Rough figures, taken from calculations and perturbed at random

Within approximate HSE06, Hf on Zr's site next to Sc on Zr's site in monoclinic ZrO2 is found to have a binding energy with pair and constituents neutral of 0.44 eV.
A complex of a calcium atom occupying an aluminum site and gallium at an aluminum site in wurtzite AlN was studied in approximate HSE06, where its transition level above valence band (0/-1) equals 1.34 eV.
Within approximate HSE06, Y on Hf's site next to interstitial H in monoclinic HfO2 [P21/c] is found to have a 0/-2 level, VBM-referenced of 4.73 eV.
Within approximate r2SCAN, As interstitial, q = +3 in GaN [P63mc] (wurtzite) is found to have a hopping barrier for long-range diffusion (within the (0 0 1) plane) of 1.11 eV.
The nearest-neighbour configuration of F occupying one O site and the Al vacancy in alpha-Al2O3 [R-3c] was studied in approximate HSE06 (remark: v_Al can rearrange into a lower defect), where its stabilization energy of the pair in F_O(+1) + v_Al(-2) → F_O–v_Al(-1) equals 1.5 eV.
Al on Si's site next to Ti on Si's site in 4H-SiC was studied in approximate HSE06, where its charge-conserving binding energy for Al_Si(-1) + Ti_Si(0) → Al_Si–Ti_Si(-1) equals 0.26 eV.
Within approximate HSE06, Sn occupying one Si site and a single Au atom replacing Si on neighbouring sites in silicon is found to have a binding energy for E_F pinned at the conduction band's bottom of 0.52 eV.